Q: What does ML-r2SCAN+rVV10 give for a (110)-oriented surface of P1 V3 Y2 (space group #213)?
A: The work function is 3.1 eV.

Task: estimate the ML-r2SCAN result for a (110)-oriented surface of Al1 Si1 (space group #221).
Answer: work function 4.3 eV

Task: estimate the ML-r2SCAN result for a (211)-oriented surface of Na1 Ni3 Rh9 S6 (space group #86).
Answer: work function 4.7 eV

Task: estimate the ML-r2SCAN result for a (114)-oriented surface of Ga3 Mo1 Ru4 (space group #139).
Answer: work function 4.8 eV

Task: estimate the ML-r2SCAN result for a (10-10)-oriented surface of B2 Nb4 Rh1 (space group #194).
Answer: work function 4.2 eV

Task: estimate the ML-r2SCAN+rVV10 result for the (10-1) surface of NaNbTe2 (space group P21/m).
Answer: work function 3.9 eV

Q: What does ML-r2SCAN give for a (311)-oriented surface of Be1 Rh2 V1 (space group #225)?
A: The work function is 4.3 eV.

Q: What does ML-r2SCAN give for the (110) surface of LaFeSi2 (space group Cmcm)?
A: The work function is 2.7 eV.